Surrogate-model predictions

| crystal | symmetry | system | theory | remark | result |
|---|---|---|---|---|---|
| theta-Al2O3 | - | Ga_Al-Y_Al complex | surrogate HSE06 | shallow levels aren't counted | transition level above valence band (+1/0) 0.27 eV |
| HfO2 | Pca21 | Mg on Hf's site next to interstitial vanadium (V, which isn't a vacancy) | ML-predicted HSE06 | shallow levels aren't counted | (-3/-4) thermodynamic transition level above the valence band edge 5.85 eV |
| quartz (SiO2) | P3221 | complex of interstitial Fe and C occupying one Si site at nearest-neighbour separation | ML-estimated HSE06 | shallow levels aren't counted | 0/-1 level relative to the VBM 6.59 eV |
| monoclinic ZrO2 | P21/c | complex of a C_O substitution and W substituting for Zr | estimated HSE06 | shallow levels aren't counted | ε(-1/-2) referenced to the valence band edge 4.67 eV |
| diamond | - | nearest-neighbour configuration of As substituting for C and an interstitial Cl atom | estimated HSE06 | shallow levels aren't counted | transition level for 0/-1 relative to the VBM 5.1 eV |
| 4H-SiC | - | nearest-neighbor pair of a F atom occupying a C site and Cl at a Si site | surrogate HSE06 | shallow levels aren't counted | (0/-1) level measured from the valence band maximum 2.63 eV |
| hexagonal GaN | - | Cl interstitial next to the Ga vacancy | surrogate HSE06 | shallow levels aren't counted | thermodynamic charge transition level (-1/-2) from the valence band 1.98 eV |
| c-BN | - | interstitial beryllium beside iron in place of one boron atom | estimated HSE06 | shallow levels aren't counted | transition level for 0/-1 relative to the VBM 4.96 eV |
| HfZrO4 | Pc | As_Zr-P_O complex, an ordered alloy | ML-predicted HSE06 | shallow levels aren't counted | +2/0 level relative to the VBM 2.48 eV |
| wurtzite AlN | P63mc | substitutional Mn on the Al site next to the B-on-Al substitution | ML-HSE06 | shallow levels aren't counted | transition level above valence band (+1/0) 1.39 eV |
| alpha-BeO | - | substitutional Se on the O site as a nearest neighbour of the Ti_Be substitutional defect | ML-predicted HSE06 | shallow levels aren't counted | ε(+3/+2) referenced to the valence band edge 0.06 eV |